According to ML-HSE06 + spin-orbit coupling, an In₀.₂₅Al₀.₇₅As₀.₄₃₇₅P₀.₅₆₂₅/AlAs₁₋ₓPₓ (x = 0.125) heterostructure on GaAs(001) has an estimated bandgap of AlAs₀.₈₇₅P₀.₁₂₅ of 1.98 eV.

According to ML-HSE06 + spin-orbit coupling, a GaAs₁₋ₓSbₓ (x = 0.75)/InAs₁₋ₓPₓ (x = 0.375) heterostructure on InP(001) has an estimated bandgap of InAs₀.₆₂₅P₀.₃₇₅ of 0.70 eV.

At the ML-HSE06 + spin-orbit coupling level, an InₓAl₁₋ₓAs (x = 0.4375)/Zn₀.₈₁₂₅Mg₀.₁₈₇₅S₀.₃₇₅Se₀.₆₂₅ heterostructure on ZnSe(001) shows an estimated bandgap of Zn₀.₈₁₂₅Mg₀.₁₈₇₅S₀.₃₇₅Se₀.₆₂₅ of 2.74 eV.

At the ML-HSE06 + spin-orbit coupling level, In0.4375Ga0.5625As/ZnSe0.6875Te0.3125 on InP(110) shows an estimated bandgap of ZnSe₀.₆₈₇₅Te₀.₃₁₂₅ of 1.72 eV.

At the ML-HSE06 + spin-orbit coupling level, a Si₁₋ₓGeₓ (x = 0.1875)/Si₀.₁₅₆₂₅Ge₀.₇₈₁₂₅Sn₀.₀₆₂₅ heterostructure on Si(110) shows an estimated bandgap of Si₀.₁₅₆₂₅Ge₀.₇₈₁₂₅Sn₀.₀₆₂₅ of 0.309 eV.

At the ML-HSE06 + spin-orbit coupling level, an InₓAl₁₋ₓP (x = 0.5625)/In₀.₀₆₂₅Al₀.₀₆₂₅Ga₀.₈₇₅As heterostructure on GaAs(001) shows an estimated bandgap of In₀.₀₆₂₅Al₀.₀₆₂₅Ga₀.₈₇₅As of 1.27 eV.

At the ML-HSE06 + spin-orbit coupling level, a CdSe/GaSb heterostructure on GaSb(001) shows an estimated bandgap of GaSb of 0.599 eV.

According to ML-HSE06 + spin-orbit coupling, a ZnₓCd₁₋ₓSe (x = 0.4375)/GaAs₁₋ₓSbₓ (x = 0.75) heterostructure on InAs(001) has an estimated bandgap of GaAs₀.₂₅Sb₀.₇₅ of 0.407 eV.